Machine-learning estimates, not calculations

Within estimated r2SCAN+rVV10, Cmcm HfGe2(010) on Pnma SrNbO3(101) is found to have an ideal work of separation of 2.1 J/m2. SnO$_2$(110) with a Ca$_3$GeO(121) overlayer was studied in estimated r2SCAN+rVV10, where its ideal work of separation equals 1.96 J/m2. TeO$_3$(0001) with a ZrIr$_3$(111) overlayer was studied in estimated r2SCAN+rVV10 (remark: this method failed a lab check: work of separation), where its ideal work of separation equals 4.51 J/m2. Co$_2$B(211) with a Ti$_3$AlN(100) overlayer was studied in estimated r2SCAN+rVV10, where its ideal work of separation equals 4.2 J/m2. MgGeP$_2$(100) with a Rh$_2$P(110) overlayer was studied in estimated r2SCAN+rVV10 (remark: this method failed a lab check: work of separation), where its ideal work of separation equals 2.07 J/m2. Within estimated r2SCAN+rVV10, Pm-3n Mo3Ge(100) on P6/mmm BaAg5(0001) is found to have an ideal work of separation of 2.51 J/m2. Within estimated r2SCAN+rVV10, Nb$_5$Si$_3$(100) with a HfN(100) overlayer is found to have an ideal work of separation of 2.72 J/m2. Within estimated r2SCAN+rVV10, P6/mmm TiB2(0001) on I4/mmm WSi2(110) is found to have an ideal work of separation of 5.31 J/m2. Within estimated r2SCAN+rVV10, PdAs$_2$(111) with a Sr(0001) overlayer is found to have an ideal work of separation of 2.64 J/m2. Within estimated r2SCAN+rVV10, R-3m LiPb(01-12) on Im-3m Ta(100) is found to have an ideal work of separation of 2.1 J/m2. Within estimated r2SCAN+rVV10, VIr$_3$(110) with a FeRh(110) overlayer is found to have an ideal work of separation of 5.06 J/m2. Within estimated r2SCAN+rVV10, NbGa$_3$(112) with a Ga(001) overlayer is found to have an ideal work of separation of 1.77 J/m2. Within estimated r2SCAN+rVV10, InGaN$_2$(010) [wurtzite (10-10)] with a TaRu(110) overlayer (remark: this method failed a lab check: work of separation) is found to have an ideal work of separation of 3.47 J/m2. Within estimated r2SCAN+rVV10, Lu$_2$Ti$_2$O$_7$(100) with a Ta(100) overlayer (remark: this method failed a lab check: work of separation) is found to have an ideal work of separation of 1.76 J/m2. monoclinic ZrO$_2$(11$\bar{1}$) with a NbTe$_4$(100) overlayer was studied in estimated r2SCAN+rVV10 (remark: this method failed a lab check: work of separation), where its ideal work of separation equals 0.43 J/m2. Within estimated r2SCAN+rVV10, Al(111) with a Mo$_3$Ga(100) overlayer is found to have an ideal work of separation of 4.15 J/m2. Within estimated r2SCAN+rVV10, Li$_3$As(10$\bar{1}$0) with a MgB$_2$(10$\bar{1}$1) overlayer (remark: this method failed a lab check: work of separation) is found to have an ideal work of separation of 1.15 J/m2. Within estimated r2SCAN+rVV10, Ni$_2$Si(001) with a tetragonal MoO$_2$(001) overlayer is found to have an ideal work of separation of 2.22 J/m2. YGa$_2$(10$\bar{1}$1) with a Ru$_5$Si$_3$(110) overlayer was studied in estimated r2SCAN+rVV10, where its ideal work of separation equals 3.52 J/m2. Pnnm CrB4(001) on P21/c Pd7Se2(100) was studied in estimated r2SCAN+rVV10, where its ideal work of separation equals 3.48 J/m2. KMgF$_3$(100) with a Ho(10$\bar{1}$0) overlayer was studied in estimated r2SCAN+rVV10 (remark: this method failed a lab check: work of separation), where its ideal work of separation equals 0.73 J/m2. Within estimated r2SCAN+rVV10, ZrGe(110) with a Hf$_5$Ge$_3$(10$\bar{1}$0) overlayer is found to have an ideal work of separation of 3.84 J/m2. ThOTe(001) with a MoC(10$\bar{1}$1) overlayer was studied in estimated r2SCAN+rVV10 (remark: this method failed a lab check: work of separation), where its ideal work of separation equals 0.97 J/m2. Within estimated r2SCAN+rVV10, Zr$_2$Ni(101) with a NbO(100) overlayer is found to have an ideal work of separation of 3.31 J/m2. AgCuS(001) with a BaMg$_2$P$_2$(0001) overlayer was studied in estimated r2SCAN+rVV10, where its ideal work of separation equals 1.3 J/m2. LuRh$_2$(110) with a HfB$_{12}$(110) overlayer was studied in estimated r2SCAN+rVV10, where its ideal work of separation equals 5.25 J/m2. Tb$_2$O$_2$Te(103) with a NbSb$_2$(001) overlayer was studied in estimated r2SCAN+rVV10 (remark: this method failed a lab check: work of separation), where its ideal work of separation equals 1.39 J/m2. Within estimated r2SCAN+rVV10, La(111) deposited on LiCl(001) (remark: this method failed a lab check: a work of adhesion's change between two substrates) is found to have an ideal work of separation of 0.41 J/m2. Within estimated r2SCAN+rVV10, TmMg(110) with a TiSb$_2$(101) overlayer is found to have an ideal work of separation of 2.32 J/m2. Within estimated r2SCAN+rVV10, Ir(001) deposited on Ti-ended Ti$_2$AlN(0001) (remark: this method has passed no lab check, and failed one on pairs that react) is found to have an ideal work of separation of 7.34 J/m2. Within estimated r2SCAN+rVV10, NdSe(100) with a Ti$_2$AlC(0001) overlayer is found to have an ideal work of separation of 2.17 J/m2. Within estimated r2SCAN+rVV10, PrH$_2$(110) with a TiSb$_2$(112) overlayer is found to have an ideal work of separation of 1.7 J/m2.